{"compound": "GaS5Sc6Se3", "space_group": "Immm", "method": "ML-DFT-r2SCAN", "interband imaginary permittivity ε″ at 3 eV": 4.63}
{"compound": "SW", "space_group": "I4_1md", "method": "ML-r2SCAN+rVV10", "cohesion energy [eV per atom]": 6.15}
{"compound": "Ca5InPd5", "space_group": "P-6m2", "method": "ML-DFT-r2SCAN", "elastic constant C12 [GPa]": 48}
{"compound": "GaIr5Zr6", "space_group": "Immm", "method": "ML-DFT-r2SCAN", "ħω of the lowest plasmon [eV]": 14.2}